Surrogate-model predictions

compound; functional; remark; work of separation [J/m²]
Pnma Nb2C(100) on P63/mmc BaAgSb(10-12); ML-estimated r2SCAN+rVV10; this method failed a lab check: work of separation; 1.96